At the ML-r2SCAN with HSE06 band edges level, vanadium replacing Zr in ordered Zr0.5Ti0.5O2 (space group P2/c) (remark: further charges may be stable) shows a (0/-) CTL above the VBM of 2.6 eV.

According to ML-r2SCAN, amorphous As10Ge10Si10Se70 (remark: a learned potential made the glass) has a dielectric constant κ (static) of 8.

According to ML-HSE06 + SOC, the GaN/MgxZn1−xO (x = 0.3125) heterojunction on a (0001) Mg0.125Zn0.875O substrate (remark: this method failed a lab check) has a valence band offset of GaN with respect to Mg0.3125Zn0.6875O of 0.3 eV.

At the ML-r2SCAN level, Ca2ScRhO5 (space group Cmc21) shows a bulk modulus of 121 GPa.